AgNbO3/BiAlxGa1−xO3 (x = 0.75) heterostructure on NdGaO3(001); an ML model of a dielectric-dependent hybrid + spin-orbit coupling (remark: this method failed a lab check); E_v(AgNbO3) - E_v(BiAl0.75Ga0.25O3) 0.25 eV
β-(AlxGa1−x)2O3 (x = 0.625)/β-Al0.5In0.25Ga1.25O3 heterostructure on β-In0.25Ga1.75O3(010); an ML model of a dielectric-dependent hybrid + spin-orbit coupling (remark: this method failed a lab check); E_v(β-Al1.25Ga0.75O3) - E_v(β-Al0.5In0.25Ga1.25O3) -0.14 eV
KNbO3/LaAlO3 heterostructure on KTaO3(001); an ML model of a dielectric-dependent hybrid + spin-orbit coupling (remark: this method failed a lab check); E_v(KNbO3) - E_v(LaAlO3) 0.01 eV
BaxPb1−xSnO3 (x = 0.5)/LaAlxY1−xO3 (x = 0.5) heterostructure on PrScO3(001); an ML model of a dielectric-dependent hybrid + spin-orbit coupling (remark: this method failed a lab check); E_v(Ba0.5Pb0.5SnO3) - E_v(LaAl0.5Y0.5O3) 0.05 eV
β-AlxIn1−xGaO3 (x = 0.5)/β-(InxGa1−x)2O3 (x = 0.25) heterostructure on β-Al0.5Ga1.5O3(001); an ML model of a dielectric-dependent hybrid + spin-orbit coupling (remark: this method failed a lab check); E_v(β-Al0.5In0.5GaO3) - E_v(β-In0.5Ga1.5O3) 0.10 eV
β-(AlxGa1−x)2O3 (x = 0.625)/β-AlxIn1−xGaO3 (x = 0.75) heterostructure on β-Ga2O3(−201); an ML model of a dielectric-dependent hybrid + spin-orbit coupling (remark: this method failed a lab check); E_v(β-Al1.25Ga0.75O3) - E_v(β-Al0.75In0.25GaO3) -0.33 eV
AgTaO3/PbZrxHf1−xO3 (x = 0.75) heterostructure on La0.5Y0.5ScO3(001); an ML model of a dielectric-dependent hybrid + spin-orbit coupling (remark: this method failed a lab check); E_v(AgTaO3) - E_v(PbZr0.75Hf0.25O3) -0.21 eV
NaSbO3/SrTixGe1−xO3 (x = 0.75) heterostructure on La0.5Y0.5Ga0.25Sc0.75O3(001); an ML model of a dielectric-dependent hybrid + spin-orbit coupling (remark: this method failed a lab check); E_v(NaSbO3) - E_v(SrTi0.75Ge0.25O3) -0.90 eV
LaGaO3/PbTiO3 heterostructure on La0.5Bi0.5LuO3(001); an ML model of a dielectric-dependent hybrid + spin-orbit coupling (remark: this method failed a lab check); E_v(LaGaO3) - E_v(PbTiO3) -0.92 eV
SrxPb1−xSnO3 (x = 0.5)/PbZrxHf1−xO3 (x = 0.75) heterostructure on LaGaO3(001); an ML model of a dielectric-dependent hybrid + spin-orbit coupling (remark: this method failed a lab check); E_v(Sr0.5Pb0.5SnO3) - E_v(PbZr0.75Hf0.25O3) -0.25 eV
β-(InxGa1−x)2O3 (x = 0.125)/β-Al1.25In0.25Ga0.5O3 heterostructure on β-Al0.5Ga1.5O3(001); an ML model of a dielectric-dependent hybrid + spin-orbit coupling (remark: this method failed a lab check); E_v(β-In0.25Ga1.75O3) - E_v(β-Al1.25In0.25Ga0.5O3) 0.25 eV
SrGeO3/PbZrO3 on LaScO3(001); an ML model of a dielectric-dependent hybrid + spin-orbit coupling (remark: this method failed a lab check); E_v(SrGeO3) - E_v(PbZrO3) -0.64 eV